# Neural-network predictions for real and hypothetical materials

Q: What does ML-DFT-r2SCAN give for YTaN3 (No. 8) (at 300 K)?
A: The C_V is 2.34 MJ/(m³ K).

Task: estimate the ML-DFT-r2SCAN result for GaAl2CON (No. 166) (at 300 K).
Answer: C_V 2.51 MJ/(m³ K)

Q: What does ML-r²SCAN+rVV10 give for V2ZnHgTe4O (No. 123) (at 300 K)?
A: The C_V is 1.56 MJ/(m³ K).

Q: What does ML-DFT-r2SCAN give for Zn2Si2AsP3 (No. 5) (at 300 K)?
A: The C_V is 1.81 MJ/(m³ K).

Q: What does ML-r²SCAN+U give for TlCrO3 (No. 62) (at 300 K)?
A: The C_V is 2.97 MJ/(m³ K).

Task: estimate the ML-DFT-r2SCAN result for YSc(LuO3)2 (No. 5) (at 300 K).
Answer: C_V 2.41 MJ/(m³ K)

Q: What does ML-r²SCAN+rVV10 give for PbFCl-type SmOCl (at 300 K)?
A: The C_V is 2.03 MJ/(m³ K).

Task: estimate the ML-DFT-r2SCAN result for NaNb3O8 (No. 15) (at 300 K).
Answer: C_V 2.52 MJ/(m³ K)

Task: estimate the ML-r²SCAN+rVV10 result for Ca2PbAlCl9 (No. 2) (at 300 K).
Answer: C_V 1.43 MJ/(m³ K)

Task: estimate the ML-DFT-r2SCAN result for ZnTiSe2 (Pna21) (at 300 K).
Answer: C_V 1.67 MJ/(m³ K)

Task: estimate the ML-r²SCAN+U result for CsAl(SO4)2 (No. 147) (at 300 K).
Answer: C_V 1.85 MJ/(m³ K)

Q: What does ML-DFT-r2SCAN give for MgSiAs2 (I-42d) (at 300 K)?
A: The C_V is 1.58 MJ/(m³ K).

Task: estimate the ML-r²SCAN+U result for Sr2FeIn3O8 (No. 4) (at 300 K).
Answer: C_V 2.35 MJ/(m³ K)

Q: What does ML-DFT-r2SCAN give for Gd3GaO7 (No. 36) (at 300 K)?
A: The C_V is 2.52 MJ/(m³ K).

Q: What does ML-r²SCAN+U+rVV10 give for MgCl2 (No. 166) (at 300 K)?
A: The C_V is 1.69 MJ/(m³ K).

Task: estimate the ML-r²SCAN+rVV10 result for SrSnPo2 (No. 14) (at 300 K).
Answer: C_V 1.08 MJ/(m³ K)

Q: What does ML-r²SCAN+rVV10 give for Ta4Nb2Pt3S18 (C2) (at 300 K)?
A: The C_V is 1.75 MJ/(m³ K).

Task: estimate the ML-DFT-r2SCAN result for AgYbGeO4 (No. 62) (at 300 K).
Answer: C_V 2.42 MJ/(m³ K)

Task: estimate the ML-DFT-r2SCAN result for Ba4Be3Ge3O12S (No. 218) (at 300 K).
Answer: C_V 1.89 MJ/(m³ K)

Q: What does ML-DFT-r2SCAN give for Ba2Ce(CO3)2F3 (No. 60) (at 300 K)?
A: The C_V is 2.11 MJ/(m³ K).

Task: estimate the ML-r²SCAN+rVV10 result for SrLa2Se4 (No. 227) (at 300 K).
Answer: C_V 1.12 MJ/(m³ K)

Task: estimate the ML-DFT-r2SCAN result for Ga5Si2As5Se4 (No. 5) (at 300 K).
Answer: C_V 1.60 MJ/(m³ K)

Task: estimate the ML-DFT-r2SCAN result for Ga2TaSbO8 (Cmmm) (at 300 K).
Answer: C_V 2.82 MJ/(m³ K)

Q: What does ML-DFT-r2SCAN give for Sr2PbO4 (No. 55) (at 300 K)?
A: The C_V is 2.25 MJ/(m³ K).

Q: What does ML-DFT-r2SCAN give for MgGe(RhO3)2 (No. 148) (at 300 K)?
A: The C_V is 2.89 MJ/(m³ K).

Task: estimate the ML-r²SCAN+U result for Mo2CoSnO6 (No. 14) (at 300 K).
Answer: C_V 2.75 MJ/(m³ K)

Task: estimate the ML-DFT-r2SCAN result for Y2Tl4Ni3Bi6PdO24 (No. 11) (at 300 K).
Answer: C_V 2.57 MJ/(m³ K)

Q: What does ML-DFT-r2SCAN give for NaIn5S8 (No. 12) (at 300 K)?
A: The C_V is 1.68 MJ/(m³ K).

Q: What does ML-DFT-r2SCAN give for SrH2 (Pnma) (at 300 K)?
A: The C_V is 1.56 MJ/(m³ K).

Q: What does ML-r²SCAN+rVV10 give for NbS3 (P21/m) (at 300 K)?
A: The C_V is 1.92 MJ/(m³ K).

Q: What does ML-DFT-r2SCAN give for HfO(TeO4) (P-1) (at 300 K)?
A: The C_V is 2.36 MJ/(m³ K).

Q: What does ML-DFT-r2SCAN give for BaVPb6O11F (No. 2) (at 300 K)?
A: The C_V is 1.97 MJ/(m³ K).